Surrogate-model predictions

## P63/mmc Ti2AlC(0001) on P-3m1 ZrS2(0001)
surrogate r2SCAN+rVV10 results
remark: this method failed a lab check: work of separation
interface separation energy: 2.76 J/m²

## bcc W(111) on a cubic HfC(100) substrate
surrogate r2SCAN+rVV10 results
interface separation energy: 3.11 J/m²

## γ′-Cu3Al(100) on a cubic MgAu(111) substrate
surrogate r2SCAN+rVV10 results
interface separation energy: 2.34 J/m²

## fcc Pb(110) on an orthorhombic PtGe(001) substrate
surrogate r2SCAN+rVV10 results
interface separation energy: 1.45 J/m²

## rhombohedral Bi(0001) on an orthorhombic OsP2(001) substrate
surrogate r2SCAN+rVV10 results
remark: this method failed a lab check: work of separation
interface separation energy: 1.05 J/m²

## monoclinic TaAs2(20-1) on a hexagonal Ho(10-11) substrate
surrogate r2SCAN+rVV10 results
interface separation energy: 3.25 J/m²

## rhombohedral Al2O3(01-12) on an orthorhombic MgTi2O5(001) substrate
surrogate r2SCAN+rVV10 results
interface separation energy: 1.85 J/m²

## Cmcm Hf3AlN(021) on I-42m Cu2ZnGeSe4(101)
surrogate r2SCAN+rVV10 results
remark: this method failed a lab check: work of separation
interface separation energy: 2.9 J/m²

## orthorhombic Co2Si(101) on a hexagonal NbSi2(0001) substrate
surrogate r2SCAN+rVV10 results
interface separation energy: 4.69 J/m²

## R-3c InF3(0001) on R-3m Ba3As2O8(0001)
surrogate r2SCAN+rVV10 results
interface separation energy: 0.51 J/m²

## Pt(111) on a MoO2(010) (tugarinovite type) substrate
surrogate r2SCAN+rVV10 results
remark: this method has passed no lab check, and failed one on pairs that react
work of interfacial separation per unit area: 0.91 J/m²

## Na(110) on NaCl(001) (rock salt structure)
surrogate r2SCAN+rVV10 results
remark: this method failed a lab check: a work of adhesion's change between two substrates
work of interfacial separation per unit area: 0.19 J/m²

## orthorhombic Ru4Si3(010) on an orthorhombic ScAlN2(010) [wurtzite (10-10)] substrate
surrogate r2SCAN+rVV10 results
remark: this method failed a lab check: work of separation
interface separation energy: 2.32 J/m²

## monoclinic Ta6S(10-1) on a hexagonal Ti2GaC(0001) substrate
surrogate r2SCAN+rVV10 results
interface separation energy: 4.02 J/m²

## fcc Au(100) on a cubic ErSb(100) substrate
surrogate r2SCAN+rVV10 results
interface separation energy: 1.78 J/m²

## cubic YIr2(110) on a rhombohedral RbNdS2(0001) substrate
surrogate r2SCAN+rVV10 results
remark: this method failed a lab check: work of separation
interface separation energy: 0.47 J/m²

## Pm-3m TmTl(111) on F-43m HoAuSn(110)
surrogate r2SCAN+rVV10 results
remark: this method failed a lab check: work of separation
interface separation energy: 2.05 J/m²

## rhombohedral Y2C(10-14) on an orthorhombic Sr3GeO(010) substrate
surrogate r2SCAN+rVV10 results
remark: this method failed a lab check: work of separation
interface separation energy: 1.26 J/m²

## tetragonal WO3(001) on a rhombohedral Sb2Te3(0001) substrate
surrogate r2SCAN+rVV10 results
interface separation energy: 0.28 J/m²

## hexagonal LiPd(10-10) on a cubic CaTe(100) substrate
surrogate r2SCAN+rVV10 results
remark: this method failed a lab check: work of separation
interface separation energy: 1.42 J/m²

## cubic Fe4N(111) on a fcc Pd(111) substrate
surrogate r2SCAN+rVV10 results
interface separation energy: 4.89 J/m²

## B2 HoRh(100) on a hexagonal WC(11-20) substrate
surrogate r2SCAN+rVV10 results
interface separation energy: 4.42 J/m²

## tetragonal LaCuOSe(100) on a monoclinic Li3TaO4(001) substrate
surrogate r2SCAN+rVV10 results
interface separation energy: 0.8 J/m²

## rhombohedral LaCuO2(01-12) on a tetragonal Ba2CaWO6(110) substrate
surrogate r2SCAN+rVV10 results
interface separation energy: 0.92 J/m²

## P4/mmm BaNb4O6(001) on Pm-3m ScAl3(111)
surrogate r2SCAN+rVV10 results
interface separation energy: 1.45 J/m²

## trigonal HfS2(0001) on a hexagonal WS2(0001) substrate
surrogate r2SCAN+rVV10 results
interface separation energy: 0.28 J/m²

## hexagonal HfB2(0001) on a fluorite ThO2(110) substrate
surrogate r2SCAN+rVV10 results
remark: this method failed a lab check: work of separation
interface separation energy: 1.43 J/m²

## rhombohedral Fe2O3(10-11) on an orthorhombic NaAlF4(010) substrate
surrogate r2SCAN+rVV10 results
interface separation energy: 0.41 J/m²

## cubic NiAl(110) on a hexagonal Hf3Al3C5(0001) substrate
surrogate r2SCAN+rVV10 results
interface separation energy: 3.1 J/m²

## hexagonal Ti2AlC(0001) on a fcc Pb(100) substrate
surrogate r2SCAN+rVV10 results
interface separation energy: 2.61 J/m²

## orthorhombic Co2Si(100) on an orthorhombic CsCuO(100) substrate
surrogate r2SCAN+rVV10 results
remark: this method failed a lab check: work of separation
interface separation energy: 1.2 J/m²

## cubic LaCd(100) on a fcc Rh(110) substrate
surrogate r2SCAN+rVV10 results
interface separation energy: 4.68 J/m²